Estimated by a model fitted to DFT

Calculations on a film of rhombohedral PdCoO2(0001) on B2 HoRh(110) with ML-estimated r2SCAN+rVV10 yield an ideal work of separation (W_sep) of 4.6 J/m2. Calculations on a film of orthorhombic PtO2(100) on cubic BaSe(100) with ML-estimated r2SCAN+rVV10 yield an ideal work of separation (W_sep) of 1.4 J/m2. With ML-estimated r2SCAN+rVV10, we obtain for a film of tetragonal Ta5Ge3(110) on rhombohedral GeTe(11-20) (remark: this method failed a lab check: work of separation) an ideal work of separation (W_sep) of 2.3 J/m2. With ML-estimated r2SCAN+rVV10, we obtain for a film of monoclinic Co2Al9(011) on hexagonal YCu5(10-10) an ideal work of separation (W_sep) of 2.9 J/m2.